Crystal	Symmetry	Method	Electron-phonon resistivity at 300 K [μΩ-cm]
TcAl2	P6222	ML-GGA-PBEsol	52